Approximate values from a learned model for possibly hypothetical materials (not calculations).

With ML-r²SCAN+rVV10, we obtain for MgAl2O4(110) on a MoSe2(0001) substrate (remark: this method failed a lab check) an interfacial work of separation of 0.35 J/m².
Calculations on LaRh(010) on a t-ZrO2(101) substrate, lattice match 3 with ML-r²SCAN+rVV10 (remark: this method failed a lab check) yield an interfacial work of separation of 1.22 J/m².
With ML-r²SCAN+rVV10 with HSE06 band edges, we obtain for Cu(001) on SrMoO4(001) (scheelite structure) an n-type barrier height of 0.80 eV.
With ML-r²SCAN+rVV10, we obtain for BP(100) on an YCuO2(10-10) substrate (remark: this method failed a lab check) an interfacial work of separation of 1.87 J/m².
Calculations on amorphous Si55Fe27Ca18 oxide with ML-r²SCAN with HSE06's shift (remark: a learned potential made the glass; this method failed a lab check) yield a predicted optical band gap (Tauc) of 4.66 eV.
Calculations on melt-quenched amorphous In37Ga2Zn1.2O59.8 with ML-r²SCAN+rVV10 (remark: a learned potential made the glass) yield an energy of formation of -1.78 eV atom⁻¹.
Calculations on Fe2Al3Ni3 (P2_1/c) with ML-r2SCAN (remark: without LO-TO splitting) yield a highest phonon wavenumber at q = 0 (without LO–TO splitting) of 376 1/cm.
With ML-r2SCAN, we obtain for In33Bi31O (Pm) a predicted bandgap energy of 0.00 eV.